Machine-learning estimates, not calculations

estimated r2SCAN+rVV10 run on P6₃/mmc Tm (10-10)/Ia-3 Ho₂O₃ (110) (remark: this method failed a lab check: work of separation) finished: work of separation = 2.78 J/m2